Estimated by a model fitted to DFT

formula & case & theory & energy lowering upon pairing, Ag_Ga(+1) + Li_i(+1) → Ag_Ga–Li_i(+2) [eV] \\
\hline
β-Ga2O3 & Ag_Ga-Li_i pair & ML-estimated HSE06 & 0.07 \\